None of the values below was calculated or measured; each is a machine-learned estimate of what the named method would yield. Some random noise has been added.

The short answer is that the ML-HSE06 binding energy (positive if they attract) (between neutral defects) for a tin–vacancy defect pair (Sn_Ti–V_O) in rutile TiO2 (P42/mnm) is 0.2 eV.
In the case of the Sn(100)/Mo-ended cubic perovskite-type SrMoO$_{3}$(001) junction incorporating an amount of O equivalent to 0.40 ML (remark: not checked against measurements), the work of separation (relaxed separated slabs minus the joined interface, per unit area, with the impurity on its preferred side) from ML-r²SCAN is 0.1 J/m².
The ML-HSE06 functional places the binding energy (separated minus paired, all defects neutral) for the Hf_Mo substitutional defect directly beside Ta at a site normally held by Mo in MoS$_{2}$ monolayer at 0.7 eV.
Turning to NiAl(110)/anti-rutile-type Ti$_{2}$N(110) with 0.58 ML of F between film and substrate (remark: this method has passed no lab check, and failed one on pairs that react), the ML-r2SCAN+rVV10 separation energy per unit area (after relaxation, impurity kept on the side that minimizes the energy) amounts to about 0.46 J/m².
The ML-r²SCAN value of the dopant segregation energy (positive if the dopant prefers the semiconductor interior to every interface site) for Ti at an interstitial site at the boundary between Si(001) and a film of NbCr$_{2}$ (remark: an idealized interface) is -2.21 eV.
